Task: estimate the ML-r2SCAN with HSE06's shift result for a-As$_{51}$Te$_{14}$Se$_{35}$ (remark: a learned potential made the glass; this method failed a lab check).
Answer: estimated Tauc band gap 1.12 eV

Q: What does ML-HSE06 + spin-orbit coupling give for the Ge$_{0.28125}$Si$_{0.71875}$/Mg$_{0.375}$Zn$_{0.625}$Se heterojunction on GaAs(110) (remark: this method failed a lab check)?
A: The VBO (Si$_{0.71875}$Ge$_{0.28125}$ − Zn$_{0.625}$Mg$_{0.375}$Se) is 1.38 eV.